Task: estimate the ML-r²SCAN+rVV10 with HSE06 band edges result for zirconium disulfide monolayer contacted by molybdenum(110) (remark: this method failed a lab check).
Answer: E_c − E_F at the interface 0.55 eV

Q: What does ML-r²SCAN+rVV10 with HSE06 band edges give for titanium trisulfide monolayer contacted by purple plague (111) (remark: this method failed a lab check)?
A: The E_c − E_F at the interface is 0.13 eV.

Task: estimate the ML-r²SCAN+rVV10 with HSE06 band edges result for tin monosulfide monolayer contacted by ruthenium(10-11) (remark: this method failed a lab check).
Answer: E_c − E_F at the interface 0.66 eV

Task: estimate the ML-r²SCAN+rVV10 with HSE06 band edges result for gallium(II) sulfide monolayer contacted by vanadium disulfide (remark: this method failed a lab check).
Answer: E_c − E_F at the interface 1.96 eV

Task: estimate the ML-r²SCAN+rVV10 with HSE06 band edges result for h-BN monolayer contacted by Cu3Au(111) (remark: this method failed a lab check).
Answer: E_c − E_F at the interface 3.27 eV

Q: What does ML-r²SCAN+rVV10 with HSE06 band edges give for tin monoxide monolayer contacted by zirconium ditelluride (remark: this method failed a lab check)?
A: The E_c − E_F at the interface is 2.71 eV.

Q: What does ML-r²SCAN+rVV10 with HSE06 band edges give for tungsten disulfide monolayer contacted by vanadium disulfide (remark: this method failed a lab check)?
A: The E_c − E_F at the interface is 1.66 eV.

Task: estimate the ML-r²SCAN+rVV10 with HSE06 band edges result for tin diselenide monolayer contacted by Ti2CCl2 (remark: this method failed a lab check).
Answer: E_c − E_F at the interface 0.20 eV